# Approximate values from a learned model for known or invented materials

ML-r²SCAN+rVV10 run on K2SbAs [Amm2], K–Sb antisite pair, charge: 0 finished: close anti-site pair energy = 1.74 eV
ML-HSE06+SOC run on AlAs–Si0.09375Ge0.84375Sn0.0625 heterointerface, strained to Si0.875Sn0.125 (001) (remark: this method failed a lab check) finished: conduction band offset of Si0.09375Ge0.84375Sn0.0625 with respect to AlAs = 0.06 eV
ML-r²SCAN run on Ca3Er4SiO11 [P-1] finished: modulus of rigidity = 61 GPa
ML-r²SCAN+rVV10 run on a-P0.94Lu0.06O0.93N1.007 (remark: a learned potential made the glass) finished: formation energy = -1.52 eV/atom
ML-PBEsol run on Ca6Mg6Mn8In6N9 [Pmmn] finished: enthalpy of formation = -0.61 eV/atom
ML-HSE06 on a learned potential's paths run on MgRu3Si4 [P-1], interstitial magnesium diffusion, path: the easiest finished: barrier height for migration = 0.57 eV
ML-r²SCAN+rVV10 run on AgMg (110)/TiO2 (101) (anatase structure) (remark: this method failed a lab check) finished: work of separation = 1.12 J m-2
ML-r²SCAN+rVV10 with HSE06 band edges run on P4/mmm CoPt(001) on I4/mmm PbF4(001), fit 2 (remark: this method failed a lab check) finished: electron barrier height = -0.04 eV
an ML model of a dielectric-dependent hybrid+SOC run on La0.5Bi0.5Al0.5Sc0.5O3–BiScO3 heterointerface, strained to LaInO3 (001) (remark: this method failed a lab check) finished: conduction band offset of BiScO3 with respect to La0.5Bi0.5Al0.5Sc0.5O3 = -0.11 eV
ML-r²SCAN run on Mo5V3 [I4/mcm] (remark: without LO-TO splitting) finished: highest-frequency Γ mode without LO–TO splitting = 331 cm⁻¹
ML-r²SCAN with HSE06's shift run on amorphous 62.2La2O3·18Sc2O3·19.8HfO2 (remark: a learned potential made the glass; this method failed a lab check) finished: estimated Tauc optical gap = 5.13 eV
ML-r²SCAN run on RbLa3F10 [Fm-3m] finished: mh* = 8.4 m₀
ML-r²SCAN run on CsHf8Ta8C8P4Se8 [P-6m2] finished: modulus of rigidity = 34.8 GPa
ML-HSE06 run on ZnAl2Se4 (zinc aluminum selenide) [P2_1], (10-1) surface, from the bulk band edges finished: VBM depth below vacuum = 7.08 eV
ML-r²SCAN with HSE06's shift run on a-B9Te33Se58 (remark: a learned potential made the glass; this method failed a lab check) finished: estimated Tauc optical gap = 0.94 eV
ML-HSE06 run on Ca2MgSi2O7 (dicalcium magnesium disilicate) [C2/c], (010) surface, from the bulk band edges finished: VBM depth below vacuum = 6.50 eV